Machine-learning estimates, not calculations

- α-Al2O3, Li at a site normally held by Al in the first coordination shell of substitutional Ge on the Al site: ML-estimated HSE06 (remark: shallow levels aren't counted) -1/-3 charge-state transition energy above the VBM 6.52 eV
- beta-SiC, Ge on the Si site next to interstitial Cr: ML-predicted HSE06 (remark: shallow levels aren't counted) (+3/+2) level measured from the valence band maximum 0.18 eV
- wurtzite GaN in P63mc, Li_i interstitial beside a Be_i interstitial: surrogate HSE06 (remark: shallow levels aren't counted) transition level above valence band (+3/+1) 2.88 eV
- monoclinic HfO2, Br occupying one O site next to one Y atom in place of a host Hf atom: ML-estimated HSE06 (remark: shallow levels aren't counted) position of the 0/-1 level above the VBM 5.36 eV
- monoclinic ZrO2 in P21/c, fluorine interstitial beside substitutional arsenic on the zirconium sublattice: ML-HSE06 (remark: shallow levels aren't counted) transition level above valence band (+1/0) 1.04 eV
- α-quartz SiO2 in P3221, complex of interstitial Cu and an extra, interstitial H atom: ML-predicted HSE06 binding energy (positive if they attract) (between neutral defects) 4.11 eV
- tetragonal SrTiO3 in I4/mcm, nearest-neighbor pair of Y on the Sr site and a F atom occupying an O site: ML-predicted HSE06 binding energy of the +2 complex -0.2 eV